Estimated by a model fitted to DFT

When interstitial I [-1] in zircon, ZrSiO4 is calculated with ML-estimated r2SCAN, the energy barrier for diffusion (excluding formation) is 0.24 eV. We ran surrogate r2SCAN on the C interstitial carrying total charge 0 in HfO2 (polar orthorhombic) and found that its migration energy is 1.33 eV. When the +2 state of Te_O with a neighbouring V_O in MgO [Fm-3m] (rock-salt) is calculated with ML-predicted HSE06, the migration barrier is 3.44 eV. When migration of interstitial Co in LiTaO3 [R3c] (rhombohedral, charge 0) is calculated with ML-r2SCAN, the migration barrier is 0.71 eV.